Machine-learning estimates for materials that may not exist (not simulated directly)

When the (103) surface of MnTbSi (P4/nmm) is calculated with ML-r2SCAN, the surface energy is 1.53 J/m2.
When a neutral La vacancy defect in PbSnFeLa6 (Fm-3m) (La-rich) is calculated with ML-r2SCAN, the defect formation energy is 0.71 eV.
When the Ag (100)/single-layer MoSi2N4 junction is calculated with ML-r²SCAN+rVV10 with HSE06 band edges (remark: this method failed a lab check), the electron barrier is 0.09 eV.
When Hf3Rh5 on 6H-SiC(0001) is calculated with ML-r2SCAN, the interface energy is 1.57 J/m².
When SnNaAgSrTe4 (I-4) is calculated with ML-r2SCAN, the electronic permittivity by r2SCAN is 7.79.
We ran ML-r²SCAN+rVV10 on glassy Se0.74Ge0.16Si0.1 (remark: a learned potential made the glass) and found that its density is 3.86 g/cm³.
When C4H4O4N2 (P21/m) (at 300 K) is calculated with ML-r2SCAN, the isotopically pure lattice thermal conductivity is 2.79 W/(m K).
When the (012) surface of Mn4YB4 (P2/c) is calculated with ML-r2SCAN, the work function is 3.92 eV.
When 3C-Ag (100) on top of hexagonal MoTe2 (0001) is calculated with ML-r²SCAN+rVV10 (remark: this method failed a lab check), the work of separation is 0.81 J/m².
When Fm-3m Li2O(111) on P63/mmc InGaO3(10-12), fit 3 is calculated with ML-r²SCAN+rVV10 with HSE06 band edges, the valence offset (film less substrate) is 2.15 eV.
We ran ML-r2SCAN on Au3AlHg (Cmcm) and found that its energy of formation is -0.15 eV/atom.
When Y7SiAs3Se7 (P1) is calculated with ML-HSE06, the estimated band gap is 1.02 eV.
When Mg on Cu's site in Cu2HgSiS4 (Pmn21) is calculated with ML-HSE06 (remark: further charges may be stable), the transition level above valence band (+1/0) is 1.60 eV.
We ran ML-r2SCAN on ScSbO4 (Imma) and found that its mean electron mass is 0.44 m_e.
We ran ML-r²SCAN+rVV10 on SbBi3Se6 (P-1) (temperature: 300) and found that its mean lattice thermal conductivity with one isotope of each element at 300 K by the Boltzmann equation in r2SCAN is 0.65 W/(m K).
We ran ML-r²SCAN+rVV10 with HSE06 band edges on Pnnm RuSb2(010) on I4/m Ga2Te5(100) and found that its valence offset (film less substrate) is 0.13 eV.
When glassy H0.45Zr0.2Mo0.19N0.16 (2.080 g/cc) is calculated with ML-r²SCAN+rVV10 (remark: a learned potential made the glass), the Young's modulus is 144 GPa.
When a film of Ta (110) on LiTaO3 (10−10) is calculated with ML-r²SCAN+rVV10 with HSE06 band edges, the electron barrier is 0.84 eV.
When PtFeMn7Ti4Hf5 (Cmmm) is calculated with ML-r2SCAN, the shear modulus is 66 GPa.
We ran ML-r2SCAN on V5Al4Nb15Mg24 (Immm) and found that its bulk modulus is 78 GPa.
We ran ML-r²SCAN+rVV10 with HSE06 band edges on Zn(0001) on BeO(10−10) (wurtzite structure) and found that its electron barrier is 4.86 eV.
When amorphous SiO2/HfO2 with an oxide layer of 75% B and 25% Sn is calculated with ML-r2SCAN (remark: a learned potential made the glass; this method failed a lab check; the HfO2 is largely crystalline), the threshold shift is -0.125 V.
When a neutral Sc vacancy in Sc6GaN6 (I4/mmm) (Sc-rich) is calculated with ML-r2SCAN, the defect formation energy is 4.50 eV.
When Zr10GeSb6 (P3m1) is calculated with ML-PBEsol with spin–orbit coupling, the phonon-limited resistivity at 300 K is 80 μΩ cm.